Machine-learning estimates, not calculations

Compound  Theory  Remark  Work of separation [J/m²]
Fd-3m HfW2(111) on Fm-3m KBr(110)  ML-estimated r²SCAN+rVV10  this method failed a lab check: work of separation  0.71
CsCl-type SmRh(110)/Heusler Co<sub>2</sub>FeSi(110) interface  ML-estimated r²SCAN+rVV10  -  3.13
γ′-Cu<sub>3</sub>Al(021)/bcc Cr(111) interface  ML-estimated r²SCAN+rVV10  -  3.25
AlB2-type YbSi<sub>2</sub>(10-11)/orthorhombic PtGe(101) interface  ML-estimated r²SCAN+rVV10  -  2.21
hexagonal TaB<sub>2</sub>(0001)/tetragonal W<sub>5</sub>Si<sub>3</sub>(101) interface  ML-estimated r²SCAN+rVV10  -  5.07
I41/amd Sn(101) on P4/mbm Hf3Ge2(100)  ML-estimated r²SCAN+rVV10  -  2.39
zircon-type YVO<sub>4</sub>(100)/rhombohedral Sb<sub>2</sub>TeSe<sub>2</sub>(0001) interface  ML-estimated r²SCAN+rVV10  -  0.32
hexagonal YB<sub>2</sub>(10-10)/tetragonal LaCuOSe(101) interface  ML-estimated r²SCAN+rVV10  this method failed a lab check: work of separation  2.32